Surrogate-model predictions

fcc Cu(111)/rock-salt NdTe(100) stack
functional: ML-r2SCAN+rVV10
interfacial work of separation: 1.59 J m⁻²

rhombohedral BaSiF6(11-20)/cubic SrF2(111) stack
functional: ML-r2SCAN+rVV10
interfacial work of separation: 0.49 J m⁻²